Crystal, Space group, Theory, Remark, Estimated band-gap energy [eV]
BaNdGaSiO6, P2_12_12_1, ML-DFT-r2SCAN, 4f levels left out, 4.87
strontium gallium nickel nitride (Sr10GaNiN6), Pbcn, ML-r2SCAN+rVV10, -, 0.00